Values estimated by a neural network for known or invented materials.

Q: What does ML-DFT-r2SCAN give for BaGa2O3S (space group Imm2) (remark: without LO-TO splitting)?
A: The highest-frequency Γ mode without LO–TO splitting is 778 1/cm.

Q: What does ML-r²SCAN+U give for Ra10Fe3Co2O15F5 (space group P21) (remark: without LO-TO splitting)?
A: The highest-frequency Γ mode without LO–TO splitting is 692 1/cm.

Task: estimate the ML-DFT-r2SCAN result for Hf2MgMnNb2O12 (space group P1) (remark: without LO-TO splitting).
Answer: highest-frequency Γ mode without LO–TO splitting 835 1/cm

Q: What does ML-r²SCAN+rVV10 give for Ca2OSe (space group Pmn21) (remark: without LO-TO splitting)?
A: The highest-frequency Γ mode without LO–TO splitting is 451 1/cm.

Task: estimate the ML-r²SCAN+U result for KBaMnO4 (space group Pnma) (remark: without LO-TO splitting).
Answer: highest-frequency Γ mode without LO–TO splitting 858 1/cm

Q: What does ML-r²SCAN+U give for MgFeVMo3O14 (space group P21) (remark: without LO-TO splitting)?
A: The highest-frequency Γ mode without LO–TO splitting is 1031 1/cm.

Q: What does ML-PBE0 give for A-type samaria (remark: without LO-TO splitting)?
A: The highest-frequency Γ mode without LO–TO splitting is 487 1/cm.

Q: What does ML-r²SCANh give for PbTcO3 (space group Imma) (remark: without LO-TO splitting)?
A: The highest-frequency Γ mode without LO–TO splitting is 726 1/cm.

Q: What does ML-DFT-r2SCAN give for Sc16Se21O3 (space group Pnma) (remark: without LO-TO splitting)?
A: The highest-frequency Γ mode without LO–TO splitting is 500 1/cm.

Q: What does ML-r²SCAN+U give for NiSc2TiO6 (space group R3) (remark: without LO-TO splitting)?
A: The highest-frequency Γ mode without LO–TO splitting is 692 1/cm.

Q: What does ML-r²SCAN+U give for SrCe(CO3)2F (space group R-3m) (remark: without LO-TO splitting)?
A: The highest-frequency Γ mode without LO–TO splitting is 1471 1/cm.

Task: estimate the ML-DFT-r2SCAN result for Sc4In2FeTe6Se4 (space group P-1) (remark: without LO-TO splitting).
Answer: highest-frequency Γ mode without LO–TO splitting 250 1/cm

Task: estimate the ML-r²SCAN+U result for Sb3As2P4O21 (space group Fdd2) (remark: without LO-TO splitting).
Answer: highest-frequency Γ mode without LO–TO splitting 1203 1/cm

Task: estimate the ML-DFT-r2SCAN result for Rb3CoO2 (space group Pnma) (remark: without LO-TO splitting).
Answer: highest-frequency Γ mode without LO–TO splitting 720 1/cm

Q: What does ML-DFT-r2SCAN give for strontium fluoride (space group Fm-3m) (remark: without LO-TO splitting)?
A: The highest-frequency Γ mode without LO–TO splitting is 286 1/cm.

Q: What does ML-DFT-r2SCAN give for ZnF2·4H2O (space group Pca21) (remark: without LO-TO splitting)?
A: The highest-frequency Γ mode without LO–TO splitting is 3639 1/cm.

Task: estimate the ML-DFT-r2SCAN result for GeRu3Pb3O10 (space group Cmce) (remark: without LO-TO splitting).
Answer: highest-frequency Γ mode without LO–TO splitting 727 1/cm

Task: estimate the ML-DFT-r2SCAN result for Ra3Ga2Ge3O12 (space group Ia-3d) (remark: without LO-TO splitting).
Answer: highest-frequency Γ mode without LO–TO splitting 776 1/cm

Q: What does ML-DFT-r2SCAN give for BaV5Ga2IO19 (space group P-1) (remark: without LO-TO splitting)?
A: The highest-frequency Γ mode without LO–TO splitting is 1012 1/cm.

Task: estimate the ML-r²SCAN+U result for Ca2MnHfTe6 (space group P21/c) (remark: without LO-TO splitting).
Answer: highest-frequency Γ mode without LO–TO splitting 216 1/cm

Task: estimate the ML-DFT-r2SCAN result for RuCuZn2 (space group Fm-3m) (remark: without LO-TO splitting).
Answer: highest-frequency Γ mode without LO–TO splitting 241 1/cm

Q: What does ML-r²SCAN+rVV10 give for Li3Mn2US6 (space group C2/m) (remark: without LO-TO splitting)?
A: The highest-frequency Γ mode without LO–TO splitting is 351 1/cm.

Task: estimate the ML-r²SCAN+rVV10 result for Rb2NiS2 (space group Ibam) (remark: without LO-TO splitting).
Answer: highest-frequency Γ mode without LO–TO splitting 324 1/cm

Q: What does ML-DFT-HSE06 give for ordered K0.5Rb0.5CuBS3 (space group P1) (remark: without LO-TO splitting)?
A: The highest-frequency Γ mode without LO–TO splitting is 910 1/cm.

Task: estimate the ML-PBE0 result for Rb5Li2Hf3Ti2F27 (space group P-1) (remark: without LO-TO splitting).
Answer: highest-frequency Γ mode without LO–TO splitting 691 1/cm

Task: estimate the ML-DFT-r2SCAN result for Zn3MgSe4 (space group I-42m) (remark: without LO-TO splitting).
Answer: highest-frequency Γ mode without LO–TO splitting 290 1/cm

Q: What does ML-DFT-HSE06 give for Bi2MgHfO6 (space group R3) (remark: without LO-TO splitting)?
A: The highest-frequency Γ mode without LO–TO splitting is 694 1/cm.

Task: estimate the ML-r²SCAN+U result for Bi2PdPbO6 (space group Fmmm) (remark: without LO-TO splitting).
Answer: highest-frequency Γ mode without LO–TO splitting 581 1/cm

Q: What does ML-DFT-r2SCAN give for silver tetrafluoroaurate (space group Fddd) (remark: without LO-TO splitting)?
A: The highest-frequency Γ mode without LO–TO splitting is 555 1/cm.

Task: estimate the ML-r²SCAN+rVV10 result for C15H10N2S (space group Cm) (remark: without LO-TO splitting).
Answer: highest-frequency Γ mode without LO–TO splitting 3201 1/cm

Task: estimate the ML-r²SCAN0 result for RbYZrF8 (space group P21) (remark: without LO-TO splitting).
Answer: highest-frequency Γ mode without LO–TO splitting 609 1/cm

Task: estimate the ML-r²SCAN+rVV10 result for CaAs4FeS8 (space group R3m) (remark: without LO-TO splitting).
Answer: highest-frequency Γ mode without LO–TO splitting 363 1/cm